Approximate values from a learned model for known or invented materials (not simulated directly):

ML-r²SCAN+rVV10 gives Cl5La5O13ThW2 (space group P-1) a bulk modulus divided by modulus of rigidity of 2.10.
ML-r2SCAN predicts that Fe6Sc7 (space group R-3m) has a bulk modulus divided by modulus of rigidity of 1.81.
ML-r2SCAN predicts that YHf2ZrCu2Pd2 (space group P-6m2) has a bulk modulus divided by modulus of rigidity of 3.64.
ML-r²SCAN+U predicts that NiGe(BO3)2 (space group R-3) has a bulk modulus divided by modulus of rigidity of 1.74.
ML-r2SCAN predicts that AuCuInMg (space group F-43m) has a bulk modulus divided by modulus of rigidity of 3.66.
ML-r2SCAN gives Li3Mn (space group P6_3/mmc) a bulk modulus divided by modulus of rigidity of 1.70.
ML-r2SCAN gives GaGeMo3Nb3 (space group R3) a bulk modulus divided by modulus of rigidity of 2.01.
ML-r2SCAN predicts that Y3Rh3CuSn2 (space group P-31m) has a bulk modulus divided by modulus of rigidity of 3.23.
ML-r2SCAN predicts that Ba6Mg9Mn5N2Sn3 (space group I4/m) has a bulk modulus divided by modulus of rigidity of 1.52.
ML-r2SCAN gives La3ZnCu4Si6Ni8 (space group R3m) a bulk modulus divided by modulus of rigidity of 2.53.
ML-r²SCAN+rVV10 gives As3Ca6InP6Pt2 (space group Iba2) a bulk modulus divided by modulus of rigidity of 1.68.
ML-r2SCAN predicts that Sc5Ir4Al (space group P4/mmm) has a bulk modulus divided by modulus of rigidity of 2.07.